Rough figures, taken from calculations and perturbed at random.

Approximate hybrid DFT (HSE06) puts the CBO (Si$_{0.5}$Ge$_{0.5}$ relative to Ge) for the Si$_{0.5}$Ge$_{0.5}$/Ge(001) interface (remark: the alloy is an ordered stand-in) at -0.18 eV.
Next is the Si$_{0.5}$Ge$_{0.5}$/Si(111) interface (remark: the alloy is an ordered stand-in), where approximate DFT (r2SCAN) puts the CBO (Si$_{0.5}$Ge$_{0.5}$ relative to Si) at about 0.2 eV.
What does approximate hybrid DFT (HSE06) give for the CBO (Ge relative to Si) of the interface between Ge and the Si(001) substrate? 0.1 eV.
For a system consisting of the interface of GaP on Si(001), the approximate DFT (r2SCAN) CBO (GaP relative to Si) is about 0.5 eV.
For the interface of AlN on GaN(0001), the CBO (AlN relative to GaN) expected from approximate DFT (r2SCAN) is 1.56 eV.
Turning to the Si$_{0.75}$Ge$_{0.25}$/Si(110) interface (remark: the alloy is an ordered stand-in), the approximate DFT (r2SCAN) CBO (Si$_{0.75}$Ge$_{0.25}$ relative to Si) amounts to about -0.09 eV.
The CBO (In$_{0.25}$Ga$_{0.75}$N relative to GaN) for the In$_{0.25}$Ga$_{0.75}$N/GaN(0001) interface, according to approximate DFT (r2SCAN), is -0.6 eV.
This section concerns the interface of In0.25Ga0.75N on GaN(0001), whose CBO (In$_{0.25}$Ga$_{0.75}$N relative to GaN) in approximate DFT (r2SCAN) is about -0.53 eV.
Going by approximate DFT (r2SCAN), the CBO (In$_{0.5}$Al$_{0.5}$As relative to InP) for the In$_{0.5}$Al$_{0.5}$As/InP(001) interface should be about 0.3 eV.
In the case of the AlAs/GaAs(001) interface, the CBO (AlAs relative to GaAs) from approximate DFT (r2SCAN) is about 0.30 eV.
We consider the In$_{0.5}$Al$_{0.5}$As/In$_{0.5}$Ga$_{0.5}$As(001) interface, for which the approximate hybrid DFT (HSE06) CBO (In$_{0.5}$Al$_{0.5}$As relative to In$_{0.5}$Ga$_{0.5}$As) is 0.72 eV.
Property: CBO (GaP relative to Si); system: the interface of GaP on Si(001); approximate hybrid DFT (HSE06) value: 0.32 eV.
For the Si$_{0.5}$Ge$_{0.5}$/Si(110) interface (remark: the alloy is an ordered stand-in), approximate hybrid DFT (HSE06) gives the CBO (Si$_{0.5}$Ge$_{0.5}$ relative to Si) as -0.1 eV.
The short answer is that the approximate hybrid DFT (HSE06) CBO (AlN relative to GaN) for the interface of AlN on GaN(0001) is 1.50 eV.
Next is the interface between Ge and the Si(001) substrate, where approximate DFT (r2SCAN) puts the CBO (Ge relative to Si) at about 0.3 eV.
Modelling the interface of Ge on Si0.25Ge0.75(001) (remark: the alloy is an ordered stand-in) with approximate hybrid DFT (HSE06), one finds that the CBO (Ge relative to Si$_{0.25}$Ge$_{0.75}$) is about 0.09 eV.
The approximate DFT (r2SCAN) number for the CBO (Si$_{0.75}$Ge$_{0.25}$ relative to Si) of the Si$_{0.75}$Ge$_{0.25}$/Si(001) interface (remark: the alloy is an ordered stand-in) is about -0.15 eV.
Approximate DFT (r2SCAN) puts the CBO (Si$_{0.75}$Ge$_{0.25}$ relative to Si) for the Si$_{0.75}$Ge$_{0.25}$/Si(110) interface (remark: the alloy is an ordered stand-in) at about -0.06 eV.
